* Al₂SiO₅ [Pnma]: ML-r2SCAN meta-GGA total IR intensity 6100 km/mol